1. C$_{66}$H$_{16}$O$_{10}$Si$_{8}$ glass (ρ = 2.555 g/cm³): ML-r2SCAN+rVV10 (remark: a learned potential made the glass) formation energy 0.0 eV/atom
2. Mo2PbSeN2O14 [Pna21]: ML-r2SCAN bulk modulus 27 GPa
3. C$_{2}$CaO$_{6}$Sn [Pc], at 300 kelvin: ML-r2SCAN isotopically pure lattice thermal conductivity 1.2 W/(m K)
4. AsYZr (110) surface [P4/nmm]: an ML model of the study of adsorption in HSE06+D4 (starting from r2SCAN's structures) adsorption energy of Cl by HSE06+D4 -3.4 eV
5. GaS$_{4}$ScSr [P2$_{1}$/m]: ML-r2SCAN mean electron effective mass 0.8 electron masses
6. t-ZrO$_{2}$(100)/rhombohedral SrCN$_{2}$(01$\bar{1}$2): ML-r2SCAN+rVV10 with HSE06 band edges valence offset (film less substrate) -1.2 eV
7. film of NiAl(110) on LaOBr(001): ML-r2SCAN+rVV10 (remark: this method failed a lab check) work of separation 0.2 J/m²
8. CaCdAlSiAs [P3m1]: ML-HSE06 electronic permittivity 12